Surrogate-model predictions for known or invented materials:

Calculations on the interface of In₀.₅Ga₀.₅As₀.₉₃₇₅Sb₀.₀₆₂₅ with InAlAs (68.75% In) on In₀.₆₂₅Al₀.₃₇₅As(001) with ML-HSE06 + SOC (remark: this method failed a lab check) yield a conduction band step from the first layer to the second layer of 0.28 eV.
With ML-HSE06 + SOC, we obtain for the interface of MgSSe (68.75% Se) with Al₀.₂₅Ga₀.₇₅As₀.₀₆₂₅Sb₀.₉₃₇₅ on InP(001) (remark: this method failed a lab check) a conduction band step from the first layer to the second layer of -0.02 eV.
With ML-HSE06 + SOC, we obtain for In0.25Ga0.75As0.8125P0.1875/AlAs0.625P0.375 on GaAs(001) (remark: this method failed a lab check) a conduction band step from the first layer to the second layer of 0.06 eV.
With ML-HSE06 + SOC, we obtain for the interface of InP with Al₀.₂₅Ga₀.₇₅As₀.₆₂₅Sb₀.₃₇₅ on InP(001) (remark: this method failed a lab check) a conduction band step from the first layer to the second layer of 0.29 eV.